Q: What does ML-r2SCAN give for Ti6Si2N in #189?
A: The ρ(300 K) is 27 μΩ-cm.

Q: What does ML-PBEsol give for Hf5TiN5 in #12?
A: The ρ(300 K) is 37 μΩ-cm.